Machine-learning estimates, not calculations

SiC in F-43m, Fe on C moving with a neighbouring V_C carrying total charge -1, 3C / estimated HSE06 / hopping barrier for long-range diffusion: 4.48 eV
ferroelectric orthorhombic HfO2, nearest-neighbor pair of a chromium interstitial and a vacant oxygen site / ML-predicted HSE06 / binding energy (positive if they attract) (between neutral defects): 1.23 eV
α-Al2O3 in R-3c, complex of lutetium replacing an aluminum atom and a V_O vacancy / surrogate HSE06 / binding energy (positive if they attract) (Lu_Al(0) + v_O(+1) → Lu_Al–v_O(+1)): 0.92 eV